compound; functional; remark; electron barrier [eV]
AuSn on O-terminated diamond(001); ML-r2SCAN with HSE06 band edges; this method failed a lab check; 3.1
Ti5Sn3/Ge(100) stack; ML-r2SCAN with HSE06 band edges; this method failed a lab check; 0.6
NbB on GaN(000-1); ML-r2SCAN with HSE06 band edges; this method failed a lab check; 0.2
InP3/In2AsP(001) stack; ML-r2SCAN with HSE06 band edges; this method failed a lab check; 0.0
CrB/AlP(110) stack; ML-r2SCAN with HSE06 band edges; this method failed a lab check; 0.6
WIr/AlN(0001) stack; ML-r2SCAN with HSE06 band edges; this method failed a lab check; 3.1
Sr5Si3/4H-SiC(000-1) stack; ML-r2SCAN with HSE06 band edges; this method failed a lab check; 2.4
ScRh3/H-terminated diamond(100) stack; ML-r2SCAN with HSE06 band edges; this method failed a lab check; 4.3
MnCoSi on 6H-SiC(0001); ML-r2SCAN with HSE06 band edges; this method failed a lab check; 1.0
VSi2 on 3C-SiC(001); ML-r2SCAN with HSE06 band edges; this method failed a lab check; 0.4
IrSn/6H-SiC(000-1) stack; ML-r2SCAN with HSE06 band edges; this method failed a lab check; 1.2
ZrMo2/α-Ga2O3(0001) stack; ML-r2SCAN with HSE06 band edges; this method failed a lab check; 0.2
Zr3In/6H-SiC(000-1) stack; ML-r2SCAN with HSE06 band edges; this method failed a lab check; 0.7
LaOs2/Si(100) stack; ML-r2SCAN with HSE06 band edges; this method failed a lab check; 0.3
Rh2P on Ge(110); ML-r2SCAN with HSE06 band edges; this method failed a lab check; 0.5
Pt2Te3 on AlGaN2(0001); ML-r2SCAN with HSE06 band edges; this method failed a lab check; 1.1
YH2/Ga2AsP(001) stack; ML-r2SCAN with HSE06 band edges; this method failed a lab check; 0.7
Ni/Ge(110) stack; ML-r2SCAN with HSE06 band edges; this method failed a lab check; 0.6
YIr/AlN(0001) stack; ML-r2SCAN with HSE06 band edges; this method failed a lab check; 2.5
Ru/6H-SiC(000-1) stack; ML-r2SCAN with HSE06 band edges; this method failed a lab check; 1.1
TaPd3 on α-Ga2O3(0001); ML-r2SCAN with HSE06 band edges; this method failed a lab check; 0.9
ScIn3/InAlAs2(110) stack; ML-r2SCAN with HSE06 band edges; this method failed a lab check; 0.4
Er5Ga3/InAlP2(001) stack; ML-r2SCAN with HSE06 band edges; "this method failed a lab check; 4f levels left out"; 0.7
ScNi/InGaP2(001) stack; ML-r2SCAN with HSE06 band edges; this method failed a lab check; 0.5